Formula	Space group	Case	Functional	Remark	Result
BaMg5Bi4	P-3m1, No. 164	Cu_Bi center, in the growth regime where the defect forms most readily	ML-r2SCAN+rVV10 with HSE06 band edges	further charges may be stable	defect formation energy at mid-gap 1.71 eV
cubic perovskite strontium metasilicate	-	Rh_Si center	an ML model of the study of a defect (r2SCAN, against HSE06's band edges)	further charges may be stable	formation energy of the defect with the Fermi level at mid-gap, under growth conditions that favour it -1.13 eV
Ca2TiO4	I4/mmm, No. 139	v_Ti center, in the growth regime where the defect forms most readily	ML-r2SCAN with HSE06 band edges	further charges may be stable	defect formation energy at mid-gap 3.76 eV
Sr5SiGeN6	C2/c, No. 15	Y_Sr center	an ML model of the study of a defect (r2SCAN, against HSE06's band edges)	further charges may be stable	formation energy of the defect with the Fermi level at mid-gap, under growth conditions that favour it 0.32 eV
Mg2HgZnS4	I-42m, No. 121	Ag_Mg center, in the growth regime where the defect forms most readily	ML-r2SCAN with HSE06 band edges	further charges may be stable	defect formation energy at mid-gap 0.57 eV
silicon carbide (SiC)	F-43m, No. 216	N_Si center	an ML model of the study of a defect (r2SCAN, against HSE06's band edges)	further charges may be stable	formation energy of the defect with the Fermi level at mid-gap, under growth conditions that favour it 6.22 eV
Ag2Zn3F8	C2/m, No. 12	S_F center, in the growth regime where the defect forms most readily	ML-r2SCAN with HSE06 band edges	further charges may be stable	defect formation energy at mid-gap 1.62 eV
LaYO3	Pnma	Y on La's site, in the growth that favours it most	ML-r2SCAN with HSE06 band edges	further charges may be stable	defect formation energy at mid-gap 0.42 eV
CsCu2TaS4	P-42m	interstitial Li	an ML model of the study of a defect (r2SCAN, against HSE06's band edges)	further charges may be stable	formation energy of the defect with the Fermi level at mid-gap, under growth conditions that favour it 1.03 eV
Hf3GeO8	P-43m, No. 215	H_i center	an ML model of the study of a defect (r2SCAN, against HSE06's band edges)	further charges may be stable	formation energy of the defect with the Fermi level at mid-gap, under growth conditions that favour it 1.41 eV
Bi2CuSbO6	P2_1/c, No. 14	N_O center, in the growth regime where the defect forms most readily	ML-r2SCAN with HSE06 band edges	further charges may be stable	defect formation energy at mid-gap 2.29 eV
Ga7AlP8	F-43m, No. 216	Mg_Ga center, in the growth regime where the defect forms most readily	ML-r2SCAN with HSE06 band edges	further charges may be stable	defect formation energy at mid-gap 0.41 eV
Li4SrP2	R-3m, No. 166	La_Sr center, in the growth regime where the defect forms most readily	ML-r2SCAN with HSE06 band edges	further charges may be stable	defect formation energy at mid-gap -0.39 eV
Na3Ta10MoO28	P6_3, No. 173	Ta_Na center, in the growth regime where the defect forms most readily	ML-r2SCAN with HSE06 band edges	further charges may be stable	defect formation energy at mid-gap 0.45 eV
Y5ScN6	C2/m, No. 12	v_Y center, in the growth regime where the defect forms most readily	ML-r2SCAN with HSE06 band edges	further charges may be stable	defect formation energy at mid-gap 5.73 eV
CsSm(CO3)2	C2/c, No. 15	Tm_Sm center, in the growth regime where the defect forms most readily	ML-r2SCAN with HSE06 band edges	further charges may be stable	defect formation energy at mid-gap 0.18 eV